Output of a DFT surrogate for possibly hypothetical materials (not calculations).

ML-r²SCAN run on hexagonal Ti3ScB4N2 (space group No. 194), (30-31) surface plane finished: workfunction = 3.8 eV
ML-r2SCAN+rVV10 run on monoclinic CuAl(001)/cubic antiperovskite Na3OCl(100) interface, lattice match 2 (remark: this method failed a lab check) finished: work of separation per unit area = 1.7 J/m^2
ML-r²SCAN run on monoclinic Sr2Pd6InGe (space group No. 12) finished: formation energy from the elements = -0.6 eV/atom
ML-r²SCAN run on tetragonal TbBi2O4Br (space group No. 123) finished: low-frequency dielectric constant = 24
ML-r2SCAN with HSE06 band edges run on TaB2/α-Ga2O3(11-20) contact (remark: this method failed a lab check) finished: φ_Bn = 0.4 eV
ML-r²SCAN run on Sc2TaRu3 (space group Cmmm), (131) surface finished: E_ad of H using r²SCAN = -1.1 eV
ML-r²SCAN run on Ca (space group P63/mmc), dilute Y solute finished: enthalpy of dissolution of the solute from its elemental form = 0.6 eV
ML-HSEsol run on In2SiMo6AsSe8 (space group P-1) (remark: without LO-TO splitting) finished: highest Γ-point phonon frequency = 423 cm-1